Rough figures, taken from calculations and perturbed at random

Crystal, Symmetry, Case, Functional, Remark, Result
monoclinic HfO2, P21/c, C on O's site next to W on Hf's site, approximate HSE06, C_O–W_Hf can rearrange into a lower defect, charge-state transition level (2+/0) referenced to the VBM 2.55 eV
beta-Ga₂O₃, C2/m, Al(Ga)–C(O) pair, approximate HSE06, -, complex binding energy for Al(Ga) (q = 0) + C(O) (q = -2) ⇌ (Al(Ga)–C(O)) (q = -2) (> 0 is attractive) -0.52 eV
4H-SiC, P6₃mc, Cl(C)–Oᵢ pair, approximate HSE06, -, charge-state transition level (3+/1+) referenced to the VBM 0.66 eV
Si-I, -, Ga(Si)–Naᵢ pair, approximate HSE06, -, complex binding energy for neutral defects (> 0 is attractive) 1.94 eV
alpha-quartz GeO₂, -, Al(Ge)–N(O) pair, approximate HSE06, -, charge-state transition level (1-/2-) under the CBM 1.61 eV
wurtzite AlN, -, Hf(Al)–Y(Al) pair, approximate HSE06, -, complex binding energy for neutral defects (> 0 is attractive) 0.73 eV